These calculated values have been blurred a little, so none is exact

Q: What does approximate HSE06 give for interstitial In diffusion in rutile GeO2 (q = +3) (remark: In r2SCAN a form with the displaced host atom further from the guest, or the host further rearranged, lies up to 0.5 eV below the lowest compact form)?
A: The ΔE_m ([0 0 1] direction) is 1.12 eV.

Task: estimate the approximate HSE06 result for Cl on O's site next to a vacancy of Zr in monoclinic ZrO2 (P21/c) (remark: Cl_O–v_Zr can rearrange into a lower defect; v_Zr can rearrange into a lower defect).
Answer: association energy (positive = bound) for Fermi energy at mid-gap 3.68 eV

Task: estimate the approximate HSE06 result for C(Si)–P(Si) in Si-I.
Answer: association energy (positive = bound) for Fermi energy at the valence band edge -0.68 eV

Q: What does approximate HSE06 give for N(Ge)–Sn(Ge) in Ge-I?
A: The association energy (positive = bound) for (N(Ge)–Sn(Ge))′ formed from N(Ge)′ + Sn(Ge)^{×} is 0.11 eV.

Q: What does approximate HSE06 give for Zn(Al)–Zr(Al) in alpha-Al2O3 (R-3c)?
A: The association energy (positive = bound) for (Zn(Al)–Zr(Al))^{••} formed from Zn(Al)^{•} + Zr(Al)^{•} is -0.03 eV.

Task: estimate the approximate HSE06 result for Fe migration by the vacancy mechanism in AlN (P63mc) (wurtzite, on Al's site, paired with a vacancy of Al, charge -3, unpaired electrons: 5).
Answer: migration barrier in the (0 0 1) plane 2.01 eV

Q: What does approximate HSE06 give for Si(Hf)–O(i) in ferroelectric orthorhombic HfO2 (remark: the host may rearrange around O_i(+2))?
A: The association energy (positive = bound) for (Si(Hf)–O(i))^{••} formed from Si(Hf)^{×} + O(i)^{••} is 1.05 eV.

Task: estimate the approximate HSE06 result for Mg(Ga)–Zn(Ga) in beta-Ga2O3.
Answer: (-/2-) level relative to the valence band maximum 1.05 eV

Q: What does approximate HSE06 give for Al(B)–Mg(B) in h-BN (P63/mmc) (remark: Al_B–Mg_B(-1) is lower with its parts further apart; some electrons of Al_B(-2) may be the host's own)?
A: The association energy (positive = bound) for Fermi energy at the conduction band edge is 0.2 eV.

Q: What does approximate HSE06 give for Sn(C)–Sn(C) in cubic diamond (C) (remark: Sn_C–Sn_C(-2) may not be converged)?
A: The association energy (positive = bound) for Fermi energy at the conduction band edge is -3.12 eV.

Q: What does approximate HSE06 give for C(Ga)–Mn(Ga) in hexagonal GaN?
A: The association energy (positive = bound) for (C(Ga)–Mn(Ga))^{•} formed from C(Ga)^{•} + Mn(Ga)^{×} is 0.52 eV.

Q: What does approximate HSE06 give for P(C)–C(i) in 4H-SiC (P63mc) (remark: P_C–C_i(0) is lower with its parts further apart)?
A: The (+/0) level relative to the valence band maximum is 2.43 eV.